monoclinic AlTi2SbO8 (P2/m) was studied in ML-r²SCANh, where its net magnetic moment equals 0.000 μB per atom.